Calculated results with some random noise added

Crystal & Symmetry & Case & Method & Remark & Result \\
\hline
Ge & Fd-3m & -1 state of Ge-site In with an adjacent Ge vacancy, diamond-cubic & approximate r2SCAN & At the lowest form or the saddle a carrier is only weakly bound, and spreads over much of the supercell & diffusion barrier (in all three dimensions) 1.96 eV \\
wurtzite GaN & P63mc & Be_Ga-P_N pair & approximate HSE06 & Be_Ga–P_N(+5) can rearrange into a lower defect; Be_Ga–P_N(+5) has rearranged away from the named sites; Be_Ga–P_N(+5) may not be converged; Be_Ga–P_N can rearrange into a lower defect & association energy for Be_Ga(0) + P_N(+1) + 4 h⁺ → Be_Ga–P_N(+5) 3.05 eV \\
monoclinic HfO2 & - & Al occupying one Hf site next to one Ba atom in place of a host Hf atom & approximate HSE06 & the host may rearrange around Al_Hf–Ba_Hf(0); the host may rearrange around Ba_Hf(0) & binding energy for all-neutral constituents 1.99 eV \\
wurtzite AlN & - & Ca_Al substitution next to a Hf_Al substitution & approximate HSE06 & - & binding energy of the neutral pair 5.22 eV \\
zinc-blende AlAs & - & nearest-neighbor pair of C at an As site and a Be atom occupying an Al site & approximate HSE06 & - & binding energy (positive if they attract) (Fermi level at the conduction band's bottom) -0.72 eV \\
zinc-blende ZnSe & F-43m & substitutional In on the Zn sublattice paired with a missing Se atom & approximate HSE06 & - & energy of the +3/+1 transition below the conduction band bottom 2.17 eV \\
4H-SiC & P63mc & nearest-neighbour pair of one Mg atom in place of a host Si atom and Si on the C sublattice & approximate HSE06 & - & transition level above valence band (+3/0) 1.36 eV \\
monoclinic ZrO2 & - & Nb on Zr's site next to a vacancy of O & approximate HSE06 & - & binding energy (positive if they attract) (Nb_Zr(-1) + v_O(-1) → Nb_Zr–v_O(-2)) 0.3 eV \\
Cu2O & Pn-3m & vacancy of O next to interstitial H & approximate HSE06 & the host may rearrange around H_i(-1) & energy released by the reaction v_O(0) + H_i(-1) → v_O–H_i(-1) 0.57 eV \\
hexagonal La2O3 & - & hydrogen atom at an interstitial site beside a Si_La substitution & approximate HSE06 & - & binding energy (positive if they attract) (Si_La(+1) + H_i(+1) → Si_La–H_i(+2)) 0.93 eV \\
c-In2O3 & - & 1NN complex of Ti at a site normally held by In with a single H interstitial & approximate HSE06 & - & equilibrium binding energy at the host's own trapped hole's level -0.41 eV \\
HfZrO4 & Pc & vacancy on the O sublattice and Al occupying one Zr site on neighbouring sites, an ordered alloy & approximate HSE06 & - & depth of the -1/-3 level below the CBM -0.24 eV \\
beta-Si3N4 & P63/m & Mg at a Si site paired with substitutional Ti on the Si sublattice & approximate HSE06 & - & binding energy of the 0 complex 0.37 eV \\
β-Ga2O3 & - & nearest-neighbour pair of the Zn_Ga substitutional defect and Li at a site normally held by Ga & approximate HSE06 & the host may rearrange around Li_Ga–Zn_Ga(+1) & binding energy (positive if they attract) (Li_Ga(+1) + Zn_Ga(0) → Li_Ga–Zn_Ga(+1)) 1.12 eV \\
C54 TiSi2 & - & Pd_Ti bound to a nearest-neighbour Ti vacancy & approximate r2SCAN & - & diffusion barrier (in all three dimensions) 4.17 eV \\
2H-MoS2 & P63/mmc & P_S substitution paired with a Se atom occupying a S site & approximate HSE06 & P_S–Se_S(-1) has its parts in two layers & E_B (neutral) 0.4 eV \\
α-quartz SiO2 & - & H_i-H_i complex & approximate HSE06 & - & binding energy (Fermi level at mid-gap) 1.61 eV \\
theta-Al2O3 & - & V_Al-V_O pair & approximate HSE06 & - & binding energy of the 0 complex 4.03 eV \\
zinc-blende GaP & F-43m & Mg on Ga's site next to interstitial H & approximate HSE06 & - & ε(0/-2) − E_V 1.91 eV \\
h-BN & P63/mmc & one N atom in place of a host B atom next to a single C atom replacing B & approximate HSE06 & - & location of ε(+2/+1) above the valence band edge 0.84 eV \\
zinc-blende GaAs & - & copper on the gallium site paired with substitutional indium on the gallium sublattice & approximate HSE06 & - & complex binding energy for total charge -2 -0.17 eV \\
Si-I & - & interstitial carbon beside platinum at a silicon site & approximate HSE06 & Pt_Si–C_i can rearrange into a lower defect & energy released by the reaction Pt_Si(-1) + C_i(0) → Pt_Si–C_i(-1) 1.89 eV \\
Sc2O3 & Ia-3 & Ru in interstitial configuration [+2], bixbyite & approximate r2SCAN & At the highest saddle the closed shell isn't the lowest electronic state; If the spin changes on the way, to 2 unpaired electrons, the barrier in r2SCAN could be as low as 3.01 eV; If the spin changes on the way, to 2 unpaired electrons, the barrier in HSE06 could be as low as 3.08 eV & rate-limiting migration barrier (in all three dimensions) 3.1 eV \\
fluorite-type CoSi2 & - & Sn(Co) diffusing via V(Co) & approximate r2SCAN & In r2SCAN the search met a form with two or more host atoms on other elements' sites, 1.5 eV under the path's top & rate-limiting migration barrier (in all three dimensions) 3.2 eV \\
GaSb & - & Cl atom at an interstitial site in charge state -1, zinc-blende & approximate HSE06 & - & energy barrier for diffusion (excluding formation) (in all three dimensions) 0.79 eV \\
InGaZnO4 & P2/m & N on O's site next to a vacancy of O, an ordered alloy & approximate HSE06 & N_O–v_O(+6) may not be converged; the host may rearrange around N_O–v_O(+4); N_O–v_O(+4) may not be converged & energy of the +6/+4 transition below the conduction band bottom 2.47 eV \\
Cu & Fm-3m & Cu-site Co with an adjacent Cu vacancy, fcc & approximate r2SCAN & - & migration barrier (in all three dimensions) 0.95 eV \\
GeO2 & P42/mnm & vacancy-mediated Cl diffusion, rutile, on O's site, paired with a vacancy of O, charge +1 & approximate r2SCAN & - & migration energy (in all three dimensions) 4.4 eV \\
bixbyite Y2O3 & - & vacant O site & approximate HSE06 & - & transition level above valence band (+2/+1) 3.03 eV \\
rutile SnO2 & - & Ni atom at an interstitial site with charge +2, unpaired electrons: 2 & approximate r2SCAN & By the program's test, r2SCAN's top is a crossing of two electronic states, and not a smooth saddle & migration barrier (along [0 0 1]) 0.79 eV \\
zinc-blende CdTe & - & V_Cd-H_i pair & approximate HSE06 & - & binding energy at E_F = mid-gap 1.19 eV \\
BeO & P63mc & N_O–V_O pair with charge -1, wurtzite & approximate HSE06 & At the highest saddle the closed shell isn't the lowest electronic state & activation energy for migration (within the (0 0 1) plane) 5.37 eV \\